Estimates, from a fitted model

The ML-estimated melting point of Co2BiVO6 is of order 1321 kelvins.

Summary
ZnGdSb
ML-estimated melting temperature T_m: 1500 kelvins